# Approximate values from a learned model for possibly hypothetical materials (not first-principles results)

* non-crystalline Ni₇₇Au₁₂B₁₁: ML-r²SCAN (remark: a learned potential made the glass) ρ 10.60 g/cm^3
* cubic CaLaAuGa (F4̄3m, No. 216): ML-r²SCAN free-carrier plasma frequency 4.74 eV
* Nb4Pt2C (Fd-3m), (111) surface: ML-r²SCAN r²SCAN ΔE_ads(F) -2.45 eV
* CaAu₅ deposited on ZnO(0001̄): ML-r²SCAN interfacial energy -0.28 J m⁻²
* NdMgSbO (P4/nmm), (102) surface: ML-r²SCAN (remark: 4f levels left out) ionization potential (IP) 3.74 eV
* triclinic YCoW₂O₈ (P1̄, No. 2): ML-r²SCAN+U (remark: without LO-TO splitting) highest optical phonon frequency at Γ 887 cm⁻¹
* non-crystalline Co₄₇Fe₂₅Al₉B₁₉: ML-r²SCAN (remark: a learned potential made the glass; the modulus is about 15% above a fully relaxed glass's) Young's modulus (Y) 175 GPa
* tetragonal Zr₄CSb (I4/mmm, No. 139): ML-r²SCAN free-carrier plasma frequency 3.11 eV
* CsPbAsS4 (P21): ML-HSE estimated band-gap energy 2.74 eV
* rhombohedral TiNbC₂ (R3̄m, No. 166): ML-GGA-PBEsol intrinsic resistivity at 300 K 15.5 micro-ohm cm
* (SnO₂)₀.₆₀₅(ZnO)₀.₃₁₄(In₂O₃)₀.₀₈₁ glass: ML-r²SCAN (remark: a learned potential made the glass) static dielectric constant ε_0 14.9
* monoclinic GeTeS₄ (C2, No. 5): ML-r²SCAN hole effective mass m_h* 1.13 mₑ
* Pb3Os on amorphous ZrO2: ML-r²SCAN (remark: a learned potential made the glass) unrelaxed W_sep 0.22 J m⁻²
* monoclinic PtV₂O₇ (C2/c, No. 15): ML-HSE06+D3 estimated band-gap energy 2.15 eV
* Hf3WN6 (P-31c), W vacancy: ML-HSE (remark: further charges may be stable) (1-/0) CTL above the VBM 1.47 eV
* orthorhombic Hf₄RhC₂ (Cmcm, No. 63): ML-r²SCAN estimated band-gap energy 0.00 eV